Machine-learning estimates, not calculations

| compound | space group | case | method | result |
|---|---|---|---|---|
| monoclinic hafnium oxide | P2$_{1}$/c, No. 14 | V$_\text{Hf}$–V$_\text{Hf}$ center | ML-hybrid DFT (HSE06) | binding energy (positive if they attract) (v_Hf(-2) + v_Hf(-2) → v_Hf–v_Hf(-4)) 1.39 eV |
| 4H-SiC | P63mc | Ca on C's site next to In on Si's site | ML-hybrid DFT (HSE06) | binding energy (positive if they attract) (between neutral defects) 2.07 eV |
| alpha-alumina | R$\bar{3}$c, No. 167 | Fe$_\text{Al}$–Be$_\text{Al}$ center | ML-hybrid DFT (HSE06) | binding energy (positive if they attract) (Be_Al(0) + Fe_Al(0) → Be_Al–Fe_Al(0)) 0.75 eV |